{"formula": "orthorhombic Ti₂GeO₄F₂", "sg": "Pnma, #62", "case": "Al replacing Ti (Al_Ti)", "xc": "ML-HSE06", "remark": "further charges may be stable", "acceptor ionization energy (1-/0) [eV]": 0.85}
{"formula": "tetragonal Ga₂ZnGeN₄", "sg": "I4̄2m, #121", "case": "O replacing N (O_N)", "xc": "ML-r²SCAN with HSE06 band edges", "remark": "further charges may be stable", "acceptor ionization energy (1-/0) [eV]": 3.27}
{"formula": "monoclinic tin(IV) selenide", "sg": "P2₁/c, #14", "case": "As replacing Se (As_Se)", "xc": "ML-r²SCAN+rVV10 with HSE06 band edges", "remark": "further charges may be stable", "acceptor ionization energy (1-/0) [eV]": 1.24}
{"formula": "monoclinic gallia", "sg": "C2/m, #12", "case": "Pd replacing Ga (Pd_Ga)", "xc": "ML-r2SCAN", "remark": "further charges may be stable", "acceptor ionization energy (1-/0) [eV]": 3.48}
{"formula": "orthorhombic ordered Hg₀.₂₅Zn₀.₇₅Te", "sg": "Pmn2₁, #31", "case": "N replacing Te (N_Te)", "xc": "ML-r²SCAN+rVV10 with HSE06 band edges", "remark": "further charges may be stable", "acceptor ionization energy (1-/0) [eV]": 0.04}
{"formula": "orthorhombic tin(II) sulfide", "sg": "Pnma, #62", "case": "C replacing S (C_S)", "xc": "ML-HSE06", "remark": "further charges may be stable", "acceptor ionization energy (1-/0) [eV]": 0.27}
{"formula": "half-Heusler BiPdDy", "case": "O replacing Bi (O_Bi)", "xc": "ML-HSE06", "remark": "further charges may be stable; 4f levels left out", "acceptor ionization energy (1-/0) [eV]": 0.03}
{"formula": "hexagonal silicon nitride", "sg": "P6₃/m, #176", "case": "In replacing Si (In_Si)", "xc": "ML-r2SCAN", "remark": "further charges may be stable", "acceptor ionization energy (1-/0) [eV]": 0.71}
{"formula": "triclinic ordered Hf₀.₂₅Ti₀.₇₅O₂", "sg": "P1̄, #2", "case": "Sc replacing Hf (Sc_Hf)", "xc": "ML-HSE06", "remark": "further charges may be stable", "acceptor ionization energy (1-/0) [eV]": 0.66}
{"formula": "triclinic Sc₅C₂Cl₉", "sg": "P1̄, #2", "case": "Au replacing C (Au_C)", "xc": "ML-r²SCAN with HSE06 band edges", "remark": "further charges may be stable", "acceptor ionization energy (1-/0) [eV]": 1.33}
{"formula": "monoclinic TiZr₃Si₂Te₁₂", "sg": "Cc, #9", "case": "Nd replacing Zr (Nd_Zr)", "xc": "ML-r²SCAN+rVV10 with HSE06 band edges", "remark": "further charges may be stable; 4f levels left out", "acceptor ionization energy (1-/0) [eV]": 0.05}
{"formula": "monoclinic tin(IV) sulfide", "sg": "P2₁/c, #14", "case": "N replacing S (N_S)", "xc": "ML-HSE06", "remark": "further charges may be stable", "acceptor ionization energy (1-/0) [eV]": 1.48}
{"formula": "rhombohedral HgLi₄As₂", "sg": "R3̄m, #166", "case": "As-site vacancy (V_As)", "xc": "ML-HSE06", "remark": "further charges may be stable", "acceptor ionization energy (1-/0) [eV]": 1.33}
{"formula": "tetragonal Ti₂Sm₂O₅Se₂", "sg": "I4/mmm, #139", "case": "Al replacing Ti (Al_Ti)", "xc": "ML-r²SCAN with HSE06 band edges", "remark": "further charges may be stable; 4f levels left out", "acceptor ionization energy (1-/0) [eV]": 0.00}
{"formula": "tetragonal ordered Hg₀.₅Zn₀.₅S", "sg": "P4̄m2, #115", "case": "N replacing S (N_S)", "xc": "ML-r²SCAN with HSE06 band edges", "remark": "further charges may be stable", "acceptor ionization energy (1-/0) [eV]": 0.37}
{"formula": "cubic ordered Ga₀.₇₅Al₀.₂₅As", "sg": "P4̄3m, #215", "case": "O replacing As (O_As)", "xc": "ML-HSE06", "remark": "further charges may be stable", "acceptor ionization energy (1-/0) [eV]": 1.05}
{"formula": "rhombohedral GST124", "sg": "R3m, #160", "case": "Ga replacing Ge (Ga_Ge)", "xc": "ML-r²SCAN+rVV10 with HSE06 band edges", "remark": "further charges may be stable", "acceptor ionization energy (1-/0) [eV]": 0.00}
{"formula": "tetragonal AlIn₂Sb₃", "sg": "I4̄m2, #119", "case": "Mg replacing Al (Mg_Al)", "xc": "ML-HSE06", "remark": "further charges may be stable", "acceptor ionization energy (1-/0) [eV]": 0.03}
{"formula": "rhombohedral zinc carbonate", "sg": "R3̄c, #167", "case": "Li replacing Zn (Li_Zn)", "xc": "ML-DD-RSH-CAM", "remark": "further charges may be stable", "acceptor ionization energy (1-/0) [eV]": 1.74}
{"formula": "hexagonal Y₄Ba₇O₄F₁₈", "sg": "P6₃/mcm, #193", "case": "interstitial F (Fᵢ)", "xc": "ML-r²SCAN with HSE06 band edges", "remark": "further charges may be stable", "acceptor ionization energy (1-/0) [eV]": 1.29}
{"formula": "ScInSe2", "sg": "R3m", "case": "Al on In's site", "xc": "ML-r²SCAN+rVV10 with HSE06 band edges", "remark": "further charges may be stable", "acceptor ionization energy (1-/0) [eV]": 0.29}
{"formula": "WS2", "sg": "P63/mmc", "case": "Au on S's site", "xc": "ML-r²SCAN+rVV10 with HSE06 band edges", "remark": "further charges may be stable", "acceptor ionization energy (1-/0) [eV]": 0.67}
{"formula": "monoclinic MgCa₅Te₆", "sg": "C2/m, #12", "case": "Al replacing Mg (Al_Mg)", "xc": "ML-HSE06", "remark": "further charges may be stable", "acceptor ionization energy (1-/0) [eV]": 1.60}
{"formula": "cubic Zn₂Ag₃Si₃P₆", "sg": "I4̄3m, #217", "case": "P-site vacancy (V_P)", "xc": "ML-HSE06", "remark": "further charges may be stable", "acceptor ionization energy (1-/0) [eV]": 0.21}